Estimates for ideal, clean interfaces

compound; method; remark; interface separation energy [J/m^2]
W (110) [Pm-3n] on an orthorhombic Pt3Ge2 (100) substrate; ML-predicted r2SCAN+rVV10; -; 4.69
Pm-3m SmRh(111) on P-1 Mg2V2O7(001); ML-predicted r2SCAN+rVV10; this method failed a lab check: work of separation; 1.86
hexagonal YbSi2 (10-11) on a trigonal ZrSe2 (0001) substrate; ML-predicted r2SCAN+rVV10; this method failed a lab check: work of separation; 0.66
I41/a SrZnF4(001) on Im-3 IrP3(100); ML-predicted r2SCAN+rVV10; -; 0.48